ML estimates for materials that may not exist (not first-principles results):

Crystal & Method & Remark & Work of separation [J/m2] \\
\hline
MoO2(−101)/Rh(111) interface & ML-r2SCAN+rVV10 & this method failed a lab check & 1.9 \\
B-terminated W2B(001)/Ir(001) interface & ML-r2SCAN+rVV10 & this method failed a lab check & 5.5 \\
CaWO4(001)/Ag(001) interface & ML-r2SCAN+rVV10 & this method failed a lab check & 0.5 \\
W-terminated W2B(001)/Pb(001) interface & ML-r2SCAN+rVV10 & this method failed a lab check & 2.4 \\
RuSi(110)/Cu(111) interface & ML-r2SCAN+rVV10 & this method failed a lab check & 3.3 \\
HfC(110)/Sc(0001) interface & ML-r2SCAN+rVV10 & this method failed a lab check & 4.8 \\
LiTaO3(11−20)/Sn(100) interface & ML-r2SCAN+rVV10 & this method failed a lab check & 0.5 \\
TiN(001) on NiSi(210) (MnP structure) & ML-r2SCAN+rVV10 & this method failed a lab check & 1.7 \\
baddeleyite-type ZrO2(−111)/Pt3Sn(111) interface & ML-r2SCAN+rVV10 & this method failed a lab check & 1.0 \\
Sc2Si2O7(111)/Ba(110) interface & ML-r2SCAN+rVV10 & this method failed a lab check & 1.0 \\
Ga(010) on Ta2Si(101) (CuAl2 structure) & ML-r2SCAN+rVV10 & this method failed a lab check & 3.1 \\
LaAlO3(11−20)/Ta(110) interface & ML-r2SCAN+rVV10 & this method failed a lab check & 2.1 \\
La(001) on CaO(001) (rock salt structure) & ML-r2SCAN+rVV10 & this method failed a lab check & 0.8 \\
Mo-terminated Mo3Si(001)/Ni(001) interface & ML-r2SCAN+rVV10 & this method failed a lab check & 4.5 \\
BeO(11−20)/Cu(001) interface & ML-r2SCAN+rVV10 & this method failed a lab check & 0.7 \\
Tl(0001) on Al2SiO5(001) (andalusite structure) & ML-r2SCAN+rVV10 & this method failed a lab check & 0.5 \\
LaInO3(010)/Os(0001) interface & ML-r2SCAN+rVV10 & this method failed a lab check & 2.4 \\
W(110) on LiGaO2(010) (β-NaFeO2 structure) & ML-r2SCAN+rVV10 & this method failed a lab check & 2.2 \\
baddeleyite-type ZrO2(−111)/Cu3Au(111) interface & ML-r2SCAN+rVV10 & this method failed a lab check & 0.9 \\
MgAl2O4(001)/Re(0001) interface & ML-r2SCAN+rVV10 & this method failed a lab check & 0.9 \\
NaCl(110)/Ir(001) interface & ML-r2SCAN+rVV10 & this method failed a lab check & 0.8 \\
BeO(11−20)/Cu(111) interface & ML-r2SCAN+rVV10 & this method failed a lab check & 0.6 \\
Tl(0001) on KCl(001) (rock salt structure) & ML-r2SCAN+rVV10 & this method failed a lab check & 0.2 \\
BeAl2O4(101)/Ir(001) interface & ML-r2SCAN+rVV10 & this method failed a lab check & 1.7 \\
MgWO4(−111)/CuPd(110) interface & ML-r2SCAN+rVV10 & this method failed a lab check & 0.9 \\
BaO(001)/TiN(001) interface & ML-r2SCAN+rVV10 & this method failed a lab check & 0.7 \\
YB-terminated YB2(11−21)/Fe(110) interface & ML-r2SCAN+rVV10 & this method failed a lab check & 3.6 \\
MoB2(10−14)/Cd(0001) interface & ML-r2SCAN+rVV10 & this method failed a lab check & 1.8 \\
AgMg(110) on GaN(11−20) (wurtzite structure) & ML-r2SCAN+rVV10 & this method failed a lab check & 1.6 \\
Ni(001) on AlN(10−10) (wurtzite structure) & ML-r2SCAN+rVV10 & this method failed a lab check & 2.8 \\
Li-terminated LiAlO2(101)/Ag(111) interface & ML-r2SCAN+rVV10 & this method failed a lab check & 0.5 \\
Pd2Si(11−21)/Ag(111) interface & ML-r2SCAN+rVV10 & this method failed a lab check & 2.3 \\